ML MoS₂–a-Hf₀.₉Si₀.₁O₂ interface | ML-r²SCAN with hybrid band edges (remark: a learned potential made the glass; this method failed a lab check) | electron injection barrier: 2.35 eV
SiGe–a-Nd₀.₆Hf₀.₄O₁.₇ interface | ML-r²SCAN with hybrid band edges (remark: a learned potential made the glass; this method failed a lab check; 4f levels left out) | electron injection barrier: 2.17 eV
ML MoSe₂–a-Nb₀.₉Pb₀.₁O₂.₁N₀.₂₃ interface | ML-r²SCAN with hybrid band edges (remark: a learned potential made the glass; this method failed a lab check) | electron injection barrier: -0.05 eV
amorphous Hf0.6La0.4O1.31N0.33 on GaN | ML-r²SCAN with hybrid band edges (remark: a learned potential made the glass; this method failed a lab check) | electron injection barrier: 1.45 eV
ML WS₂–a-Ta₀.₉Nd₀.₁O₂.₄ interface | ML-r²SCAN with hybrid band edges (remark: a learned potential made the glass; this method failed a lab check; 4f levels left out) | electron injection barrier: 0.85 eV
InGaAs₂–a-Al₀.₇Zr₀.₃O₁.₂N₀.₃ interface | ML-r²SCAN with hybrid band edges (remark: a learned potential made the glass; this method failed a lab check) | electron injection barrier: 2.51 eV
Si–a-MgO₀.₇₃N₀.₁₈ interface | ML-r²SCAN with hybrid band edges (remark: a learned potential made the glass; this method failed a lab check) | electron injection barrier: 0.58 eV
GaN–a-Ta₀.₆Ti₀.₄O₁.₉₇N₀.₂₂ interface | ML-r²SCAN with hybrid band edges (remark: a learned potential made the glass; this method failed a lab check) | electron injection barrier: 0.76 eV
amorphous BAlO3 on GaSb | ML-r²SCAN with hybrid band edges (remark: a learned potential made the glass; this method failed a lab check) | electron injection barrier: 3.39 eV
ML MoSe₂–a-Al₀.₅Ge₀.₅O₁.₂₇N₀.₃₂ interface | ML-r²SCAN with hybrid band edges (remark: a learned potential made the glass; this method failed a lab check) | electron injection barrier: 0.63 eV
Ga₂AsP–a-Zr₀.₇Ti₀.₃O₁.₇₁N₀.₁₉ interface | ML-r²SCAN with hybrid band edges (remark: a learned potential made the glass; this method failed a lab check) | electron injection barrier: 0.53 eV
4H-SiC–a-P₀.₇Y₀.₃O₂.₂ interface | ML-r²SCAN with hybrid band edges (remark: a learned potential made the glass; this method failed a lab check) | electron injection barrier: 3.70 eV
ML WS₂–a-Si₀.₈B₀.₂O₁.₉ interface | ML-r²SCAN with hybrid band edges (remark: a learned potential made the glass; this method failed a lab check) | electron injection barrier: 3.04 eV
amorphous SrSiO3 on Ge | ML-r²SCAN with hybrid band edges (remark: a learned potential made the glass; this method failed a lab check) | electron injection barrier: 3.15 eV
ML WS₂–a-Zr₀.₆Ta₀.₄O₂.₂ interface | ML-r²SCAN with hybrid band edges (remark: a learned potential made the glass; this method failed a lab check) | electron injection barrier: 1.04 eV
GaP–a-Ga₂O₃ interface | ML-r²SCAN with hybrid band edges (remark: a learned potential made the glass; this method failed a lab check) | electron injection barrier: -0.52 eV
InP–a-Hf₀.₈Al₀.₂O₁.₉ interface | ML-r²SCAN with hybrid band edges (remark: a learned potential made the glass; this method failed a lab check) | electron injection barrier: 2.75 eV
4H-SiC–a-Lu₀.₆Nb₀.₄O₁.₁₆N₀.₅ interface | ML-r²SCAN with hybrid band edges (remark: a learned potential made the glass; this method failed a lab check) | electron injection barrier: -0.61 eV
Ge–a-Sc₀.₉Lu₀.₁O₁.₅ interface | ML-r²SCAN with hybrid band edges (remark: a learned potential made the glass; this method failed a lab check) | electron injection barrier: 2.68 eV
amorphous N2O3 on monolayer MoS2 | ML-r²SCAN with hybrid band edges (remark: a learned potential made the glass; this method failed a lab check) | electron injection barrier: 1.83 eV
GaN–a-La₀.₇Sc₀.₃O₁.₅ interface | ML-r²SCAN with hybrid band edges (remark: a learned potential made the glass; this method failed a lab check) | electron injection barrier: 1.74 eV
amorphous Si0.6Al0.4O1.8 on InAs | ML-r²SCAN with hybrid band edges (remark: a learned potential made the glass; this method failed a lab check) | electron injection barrier: 4.83 eV
ML WS₂–a-Si₀.₅Y₀.₅O₁.₅N₀.₁₇ interface | ML-r²SCAN with hybrid band edges (remark: a learned potential made the glass; this method failed a lab check) | electron injection barrier: 2.58 eV
amorphous In0.7Ga0.3O1.5 on GaAs | ML-r²SCAN with hybrid band edges (remark: a learned potential made the glass; this method failed a lab check) | electron injection barrier: -1.13 eV